Surrogate-model predictions

surrogate r2SCAN+rVV10 gives the NiGe(101)/Sm(0001) interface a W_sep of 3.09 J/m2.